Provenance: each value below was estimated by a machine-learned model emulating the named method, and none was calculated or measured. Some random noise has been added.

At the ML-HSE level, the incremental interstitial binding energy for a dopant-vacancy complex of composition Se4V in α-Ge with the nitrogen interstitial attached (remark: all defects neutral) is 0.94 eV.
[ML-HSE] The attachment energy (one extra neutral interstitial joining a neutral cluster, positive if bound) for an extra iron atom between lattice sites bound to a vacancy whose nearest neighbours include one Se in Si is 3.17 eV.
If ML-HSE is used for the SBV complex in diamond-cubic Ge (Fd-3m) (remark: all defects neutral), the resulting total cluster binding energy is 2.5 eV.
The predicted impurity-modified work of separation for the Ag(111)/Ca-terminated CaSnO3(010) (orthorhombic perovskite type) interface after the addition of boron impurities at 9.6e14 cm⁻² (remark: not checked against measurements), using ML-r²SCAN, is 1.1 J/m2.
The complex binding energy (neutral defects, positive means attraction) obtained with ML-HSE for a complex of Ta substituting for Zn and Si substituting for S in cubic ZnS is 4.5 eV.
